Machine-learning estimates, not calculations

- 4H-SiC, Si-site Ag paired with Si-site B: ML-estimated HSE06 binding energy (positive if they attract) (Fermi level at mid-gap) 0.09 eV
- monoclinic HfO2 (P21/c), Hf-site Be paired with Hf-site W: estimated HSE06 binding energy (positive if they attract) (between neutral defects) 4.89 eV
- theta-Al2O3, Al-site Ca paired with Al-site Nb: surrogate HSE06 binding energy (positive if they attract) (Ca_Al(-1) + Nb_Al(0) → Ca_Al–Nb_Al(-1)) 0.17 eV